Estimates for ideal, clean interfaces

Formula  Theory  Remark  Result
tetragonal RbAlF$_{4}$(001) on top of cubic NaI(100)  ML-estimated r2SCAN+rVV10  -  separation work 0.1 J m-2
hexagonal Ta$_{3}$AlC$_{2}$(0001) on top of tetragonal RuO$_{2}$(101)  ML-estimated r2SCAN+rVV10  -  separation work 5.1 J m-2
hexagonal Mg(0001) on top of hexagonal FeSn(0001)  ML-estimated r2SCAN+rVV10  -  separation work 2.2 J m-2
cubic SrTl(110) on top of rhombohedral KYS$_{2}$(10$\bar{1}$4)  ML-estimated r2SCAN+rVV10  this method failed a lab check: work of separation  separation work 0.7 J m-2
P6/mmm NbB2(11-20) on Cmc21 Zn2PN3(100)  ML-estimated r2SCAN+rVV10  this method failed a lab check: work of separation  separation work 1.6 J m-2
I4/mcm Hf2Si(001) on R-3 TiNb3O6(10-11)  ML-estimated r2SCAN+rVV10  this method failed a lab check: work of separation  separation work 2.3 J m-2
Pm-3m YbIn(110) on C2/m Nb6C5(110)  ML-estimated r2SCAN+rVV10  -  separation work 2.5 J m-2
monoclinic Pt$_{3}$Si(11$\bar{1}$) on top of hexagonal NbGe$_{2}$(10$\bar{1}$0)  ML-estimated r2SCAN+rVV10  -  separation work 3.3 J m-2
hexagonal MnSb(10$\bar{1}$0) on top of cubic BaSnO$_{3}$(100)  ML-estimated r2SCAN+rVV10  this method failed a lab check: work of separation  separation work 1.1 J m-2
hexagonal YSi$_{2}$(11$\bar{2}$0) on top of trigonal SrMg$_{2}$Sb$_{2}$(0001)  ML-estimated r2SCAN+rVV10  this method failed a lab check: work of separation  separation work 0.9 J m-2
Fm-3m ScSe(100) on Pnma GdGaO3(001)  ML-estimated r2SCAN+rVV10  this method failed a lab check: work of separation  separation work 1.6 J m-2
cubic YH$_{2}$(111) on top of cubic TiRe(111)  ML-estimated r2SCAN+rVV10  -  separation work 2.7 J m-2
cubic YPo(100) on top of orthorhombic SrY$_{2}$O$_{4}$(100)  ML-estimated r2SCAN+rVV10  this method failed a lab check: work of separation  separation work 0.7 J m-2
cubic Rb$_{2}$Se(111) on top of tetragonal Sr$_{4}$As$_{2}$O(001)  ML-estimated r2SCAN+rVV10  -  separation work 0.5 J m-2
tetragonal AgGaSe$_{2}$(110) on top of orthorhombic MgB$_{4}$(001)  ML-estimated r2SCAN+rVV10  -  separation work 1.6 J m-2
R-3m LiPb(10-11) on P63/m Ti3Se4(11-20)  ML-estimated r2SCAN+rVV10  -  separation work 0.8 J m-2
hexagonal Co(10$\bar{1}$0) on top of orthorhombic Bi$_{2}$Al$_{4}$O$_{9}$(100)  ML-estimated r2SCAN+rVV10  this method failed a lab check: work of separation  separation work 0.6 J m-2
cubic Pb(111) on top of monoclinic BaBiO$_{3}$(10$\bar{1}$)  ML-estimated r2SCAN+rVV10  this method failed a lab check: work of separation  separation work 1.2 J m-2
hexagonal PdTe(0001) on top of cubic YNi$_{2}$(100)  ML-estimated r2SCAN+rVV10  -  separation work 3.6 J m-2
tetragonal PbBrF(001) on top of cubic K$_{2}$Te(111)  ML-estimated r2SCAN+rVV10  -  separation work 0.2 J m-2
hexagonal LaCu$_{2}$(10$\bar{1}$0) on top of orthorhombic Cu$_{2}$HgSiS$_{4}$(010)  ML-estimated r2SCAN+rVV10  this method failed a lab check: work of separation  separation work 2 J m-2
Y(0001)/CaWO$_{4}$(112) (scheelite type) stack  ML-estimated r2SCAN+rVV10  this method failed a lab check: a work of adhesion's change between two substrates  ideal work of separation (W$_{sep}$) 1.8 J m-2
P-3m1 AgScSe2(10-12) on P63/mmc BaAgP(10-12)  ML-estimated r2SCAN+rVV10  -  separation work 1 J m-2
I4/mmm Pt2Si(112) on P6/mmm NbAu2(10-11)  ML-estimated r2SCAN+rVV10  -  separation work 3.1 J m-2